Machine-learning estimates, not calculations

Q: What does ML-estimated HSE06 give for an As-for-Hf substitution adjacent to vanadium at an interstitial site in polar orthorhombic HfO₂ (Pca2₁) (remark: shallow levels aren't counted)?
A: The trap level Et − Ev (2−/−) is 4.51 eV.